Estimated by a model fitted to DFT

## Fm-3m NaH(100) on Fm-3m LiCl(100)
estimated r²SCAN+rVV10 results
work per unit area to separate the interface into two free surfaces: 0.26 J/m2

## film of Hf3Te2(001) on HfN(100)
estimated r²SCAN+rVV10 results
work per unit area to separate the interface into two free surfaces: 1.04 J/m2

## film of Co2FeAl(100) on tetragonal MoO2(100)
estimated r²SCAN+rVV10 results
work per unit area to separate the interface into two free surfaces: 1.96 J/m2

## film of Mo3Si(100) on V(110)
estimated r²SCAN+rVV10 results
work per unit area to separate the interface into two free surfaces: 5.21 J/m2